Estimated by a model fitted to DFT

* TiSe(10-10) deposited on Na<sub>2</sub>PtO<sub>2</sub>(010): ML-predicted r2SCAN+rVV10 (remark: this method failed a lab check: work of separation) work of separation (WoS) 0.75 J m⁻²
* CaIn<sub>2</sub>P<sub>2</sub>(0001) deposited on InN(0001)A: ML-predicted r2SCAN+rVV10 work of separation (WoS) 2.08 J m⁻²
* I4/mmm Pt2Si(101) on P63/m Ti3Se4(10-10): ML-predicted r2SCAN+rVV10 work of separation (WoS) 1.7 J m⁻²
* PaIr<sub>3</sub>(100) deposited on Cd(0001): ML-predicted r2SCAN+rVV10 work of separation (WoS) 3.05 J m⁻²
* Bi(0001) coating on YTaO<sub>4</sub>(−111): ML-predicted r2SCAN+rVV10 (remark: this method failed a lab check: a work of adhesion's change between two substrates) interfacial cleavage energy 0.33 J m⁻²
* PbF<sub>2</sub>(111) deposited on SiO<sub>2</sub>(110) (I-42d): ML-predicted r2SCAN+rVV10 work of separation (WoS) 1.57 J m⁻²
* R-3m NaErS2(0001) on I41/amd HfSiO4(100): ML-predicted r2SCAN+rVV10 work of separation (WoS) 0.42 J m⁻²
* P63/mmc CuS(0001) on I-42d ZnGeP2(110): ML-predicted r2SCAN+rVV10 (remark: this method failed a lab check: work of separation) work of separation (WoS) 0.93 J m⁻²
* AlTi<sub>4</sub>N<sub>3</sub>(0001) deposited on MgS(100): ML-predicted r2SCAN+rVV10 (remark: this method failed a lab check: work of separation) work of separation (WoS) 1.91 J m⁻²
* Gd<sub>2</sub>BiO<sub>2</sub>(103) deposited on Ca<sub>2</sub>AsI(0001): ML-predicted r2SCAN+rVV10 (remark: this method failed a lab check: work of separation) work of separation (WoS) 0.33 J m⁻²
* Nb<sub>2</sub>B<sub>3</sub>(010) deposited on Pd<sub>3</sub>P<sub>2</sub>S<sub>8</sub>(0001): ML-predicted r2SCAN+rVV10 (remark: this method failed a lab check: work of separation) work of separation (WoS) 2.29 J m⁻²
* Cu<sub>2</sub>S(101) deposited on perovskite CaSnO<sub>3</sub>(010): ML-predicted r2SCAN+rVV10 work of separation (WoS) 0.79 J m⁻²
* Ti<sub>5</sub>Si<sub>3</sub>(10-10) deposited on Ti<sub>5</sub>Al<sub>2</sub>C<sub>3</sub>(0001): ML-predicted r2SCAN+rVV10 work of separation (WoS) 4.34 J m⁻²
* TaAs<sub>2</sub>(20-1) deposited on Ba<sub>2</sub>ZnAs<sub>2</sub>(010): ML-predicted r2SCAN+rVV10 (remark: this method failed a lab check: work of separation) work of separation (WoS) 0.93 J m⁻²
* ZrN(100) deposited on SrZnO<sub>2</sub>(101): ML-predicted r2SCAN+rVV10 (remark: this method failed a lab check: work of separation) work of separation (WoS) 2.01 J m⁻²
* Pm-3m ScPt(110) on I4/mcm Zr2Si(211): ML-predicted r2SCAN+rVV10 work of separation (WoS) 2.94 J m⁻²
* Nb<sub>5</sub>B<sub>6</sub>(010) deposited on TaSi<sub>2</sub>(10-10): ML-predicted r2SCAN+rVV10 work of separation (WoS) 4.41 J m⁻²
* PdCoO<sub>2</sub>(01-12) deposited on Pt<sub>3</sub>Ge<sub>2</sub>(100): ML-predicted r2SCAN+rVV10 work of separation (WoS) 2.02 J m⁻²
* Ti<sub>2</sub>O(01-11) deposited on Nb<sub>6</sub>C<sub>5</sub>(021): ML-predicted r2SCAN+rVV10 work of separation (WoS) 3.84 J m⁻²
* Fe(110) coating on Ta<sub>2</sub>O<sub>5</sub>(100): ML-predicted r2SCAN+rVV10 (remark: this method failed a lab check: a work of adhesion's change between two substrates) interfacial cleavage energy 1.62 J m⁻²
* Cu(100) deposited on Zr(0001): ML-predicted r2SCAN+rVV10 work of separation (WoS) 3.69 J m⁻²
* Mo<sub>2</sub>N(001) deposited on CoGa<sub>3</sub>(001): ML-predicted r2SCAN+rVV10 work of separation (WoS) 3.52 J m⁻²
* IrGe(001) deposited on Li(110): ML-predicted r2SCAN+rVV10 work of separation (WoS) 2.58 J m⁻²
* InSe(0001) (P-6m2) deposited on Ba<sub>2</sub>PCl(0001): ML-predicted r2SCAN+rVV10 work of separation (WoS) 0.17 J m⁻²